Learned estimates of DFT results for known or invented materials (not calculations).

a rhombohedral Ba2BiNbO6(12-32) slab (R-3) was studied in ML-r²SCAN, where its surface energy equals 0.64 J/m2.
a trigonal Ce3N(10-10) slab (P-31m) was studied in ML-r²SCAN, where its surface energy equals 0.95 J/m2.
an orthorhombic Sc3Ta2Pb2B8(123) slab (Immm) was studied in ML-r²SCAN, where its surface energy equals 1.54 J/m2.
Within ML-r²SCAN, the (12-31) surface of Sn3Se4 (P63/m) is found to have a surface energy of 0.15 J/m2.
Within ML-r²SCAN, a hexagonal ReMnGe2(10-10) slab (P6_3/mmc) is found to have a surface energy of 1.42 J/m2.
a monoclinic Pt31GeS32(010) slab (Cm) was studied in ML-r²SCAN, where its surface energy equals 1.16 J/m2.
Within ML-r²SCAN, the (110) surface of Ca2CuO2Se (P4/mmm) is found to have a surface energy of 0.86 J/m2.
Within ML-r2SCAN+D4, an orthorhombic Al4SiC4(100) slab (Pnnm) is found to have a surface energy of 2.01 J/m2.